Estimates for ideal, clean interfaces

formula; method; remark; result
body-centered cubic K(110) on H-phase Ti2AlN(0001); ML-predicted r²SCAN+rVV10; -; work per unit area to separate the interface into two free surfaces 1.04 J/m^2
cubic TiRu(110) on TaN(10-10) (P-6m2); ML-predicted r²SCAN+rVV10; -; work per unit area to separate the interface into two free surfaces 3.64 J/m^2
cubic ScAl3(100) on body-centered cubic Na(100); ML-predicted r²SCAN+rVV10; -; work per unit area to separate the interface into two free surfaces 1.03 J/m^2
cubic TaC(100) on H-phase Ti2AlN(0001); ML-predicted r²SCAN+rVV10; -; work per unit area to separate the interface into two free surfaces 3.92 J/m^2
hexagonal Nb5N6(10-10) on orthorhombic HfSi(210); ML-predicted r²SCAN+rVV10; -; work per unit area to separate the interface into two free surfaces 3.31 J/m^2
Ga(010) on Co-terminated FeSi-structured CoSi(111); ML-predicted r²SCAN+rVV10; this method has passed no lab check, and failed one on pairs that react; reversible work per unit area to separate the interface into two free surfaces 2.48 J/m^2
rhombohedral NaHoS2(10-14) on orthorhombic MgSiN2(010); ML-predicted r²SCAN+rVV10; -; work per unit area to separate the interface into two free surfaces 0.84 J/m^2
hexagonal TaB2(10-12) on CsCl-type YAg(110); ML-predicted r²SCAN+rVV10; -; work per unit area to separate the interface into two free surfaces 3.36 J/m^2